Neural-network predictions (not first-principles results):

- tetragonal InGaAs<sub>2</sub>(112) [zincblende (110)]/trigonal Ta<sub>2</sub>C(0001): ML-r²SCAN+rVV10 (remark: this method failed a lab check) work of separation 3.1 J/m²